Estimated by a model fitted to DFT

Crystal & Space group & System & Theory & Remark & Result \\
\hline
Hf0.5Zr0.5O2 in hafnia's polar orthorhombic form, with Hf and Zr in alternate (001) planes & - & complex of arsenic in place of one zirconium atom and tungsten at a hafnium site & estimated HSE06 & shallow levels aren't counted & thermodynamic -3/-4 level above the valence band 5.06 eV \\
polar orthorhombic HfO2 & - & first-neighbour pair formed by Lu substituting for Hf and a single K atom replacing Hf & ML-estimated HSE06 & shallow levels aren't counted & transition level for -2/-4 relative to the VBM 1.94 eV \\
m-ZrO2 & - & B atom occupying a Zr site next to interstitial Li & estimated HSE06 & shallow levels aren't counted & (+3/+2) level measured from the valence band maximum 0.23 eV \\
2H-WSe2 & - & complex of beryllium on the tungsten site and phosphorus on the selenium site & ML-HSE06 & shallow levels aren't counted & 0/-1 level, VBM-referenced 0.32 eV \\
quartz-type GeO2 & - & vacant germanium site paired with interstitial chromium & ML-estimated HSE06 & shallow levels aren't counted & transition level above valence band (-1/-2) 4 eV \\
4H-SiC & P63mc & complex of one Mn atom in an interstitial position and an empty Si lattice site at nearest-neighbour separation & ML-predicted HSE06 & shallow levels aren't counted & (0/-1) level measured from the valence band maximum 1.9 eV \\
β-Ga2O3 & - & substitutional Ti on the Ga site adjacent to H at an interstitial site & ML-predicted HSE06 & shallow levels aren't counted & transition level above valence band (+2/+1) 3.12 eV \\
rhombohedral perovskite LaAlO3 & - & manganese atom at an interstitial site beside scandium replacing a lanthanum atom & ML-predicted HSE06 & shallow levels aren't counted & transition level above valence band (+3/+2) 1.86 eV \\
zinc-blende GaAs & - & lithium replacing a gallium atom paired with substitutional selenium on the arsenic sublattice & surrogate HSE06 & shallow levels aren't counted & transition level above valence band (0/-1) 0.04 eV \\
wurtzite GaN & - & nearest-neighbour configuration of a vacancy on the Ga sublattice and a single In atom replacing Ga & ML-predicted HSE06 & shallow levels aren't counted & ε(-2/-3) − E_V 2.25 eV \\
beta-Si3N4 & - & nearest-neighbour pair of the Na interstitial and the Sc_Si substitutional defect & ML-HSE06 & shallow levels aren't counted & transition level above valence band (0/-2) 5.23 eV \\
α-quartz SiO2 & P3221 & F replacing an O atom next to a Na_i interstitial & ML-HSE06 & shallow levels aren't counted & thermodynamic charge transition level (0/-2) from the valence band 7.59 eV \\
2H-AlN & - & As_N substitution next to a S_N substitution & estimated HSE06 & shallow levels aren't counted & transition level for +2/+1 relative to the VBM 0.98 eV \\
θ-Al2O3 & - & substitutional Te on the O sublattice beside Ga substituting for Al & ML-estimated HSE06 & shallow levels aren't counted & thermodynamic +1/0 level above the valence band 1.74 eV \\
bixbyite In2O3 & - & first-neighbour pair formed by S on the O sublattice and Sr occupying one In site & surrogate HSE06 & shallow levels aren't counted & +1/-1 level, VBM-referenced 2.08 eV \\
diamond-cubic Ge & Fd-3m & single Te atom replacing Ge and the Se-on-Ge substitution on neighbouring sites & ML-predicted HSE06 & shallow levels aren't counted & (+2/+1) level measured from the valence band maximum 0.52 eV \\